Machine-learning estimates

With ML-DFT (r2SCAN), we obtain for SnZnFe2Te3S (space group Cm) (remark: without LO-TO splitting) an ω_max(Γ) of 316 cm⁻¹.
Calculations on C2Na8I3NSn (space group Pna2_1) with ML-r2SCAN+rVV10 yield a m_e* of 0.9 m0.